Estimates from a network trained on simulations for possibly hypothetical materials (not simulated directly)

formula	space group	method	ionization energy [eV]
PbSi26C27(111) surface	F-43m, cubic	ML-DFT (r2SCAN)	5.19